Surrogate-model predictions

Within ML-HSE06, the Ga_Zn-Re_Zn complex in InGaZnO4 (space group P2/m) (an ordered alloy) (remark: shallow levels aren't counted) is found to have a thermodynamic charge transition level (+3/+2) from the valence band of 2.26 eV.
Within ML-predicted HSE06, the O interstitial in the first coordination shell of the Cu interstitial in monoclinic HfO2 (remark: shallow levels aren't counted) is found to have a +2/0 thermodynamic level (from VBM) of 1.87 eV.
C substituting for Zn next to N replacing an O atom in wurtzite ZnO was studied in ML-estimated HSE06 (remark: shallow levels aren't counted), where its location of ε(+4/+1) above the valence band edge equals 0.25 eV.
Within ML-predicted HSE06, the nearest-neighbour pair of Ga occupying one Si site and one C atom in place of a host Si atom in ZrSiO4 (space group I41/amd) (remark: shallow levels aren't counted) is found to have a E(0/-1) − E_VBM of 1.35 eV.